Wherever a method is named below, the value is a machine-learned estimate of what it would give, not a calculation or measurement. Some random noise has been added.

As for the hafnium-bismuth pair (Hf_Ge–Bi_Si) in zinc blende Si0.5Ge0.5 (F-43m, an ordered alloy), the pairing energy for neutral pair from neutral constituents (positive if bound) with ML-HSE06 comes out at about 1.40 eV.
ML-HSE06 binding energy (energy cost of separating the pair) for neutral pair from neutral constituents for the H_{As}–Na_{i} center in cubic boron monoarsenide: 3.4 eV.
The table lists the ML-HSE06 interstitial trapping energy for a monovacancy with three B substituted in its first shell in diamond-cubic Ge after capturing an interstitial Pt atom (remark: all defects neutral) as 4.1 eV.
The entry for a single O interstitial at the SiGe (001) face beneath a layer of Nb (remark: an idealized interface) records the ML-r2SCAN minimum segregation energy (interface minus semiconductor interior, at the most favourable site) as -0.56 eV.
Density functional theory with ML-HSE06 puts the binding energy (positive if they attract) (between neutral defects) for a defect pair of the Ru interstitial and substitutional Si on the O site (Ru_i–Si_O) in rutile SnO2 (P42/mnm) at 2.4 eV.
